A fitted model's guesses for possibly hypothetical materials

[ML-r2SCAN] Ga2Mo6N9 (P-62m): predicted VBM–CBM gap = 0.00 eV
[ML-r2SCAN] RbAu4In6 (P-6m2): predicted VBM–CBM gap = 0.00 eV
[ML-r2SCAN] Zn2Fe2NbN5 (R-3m): predicted VBM–CBM gap = 0.00 eV
[ML-r2SCAN] Mg2PtAu6 (Aea2): predicted VBM–CBM gap = 0.00 eV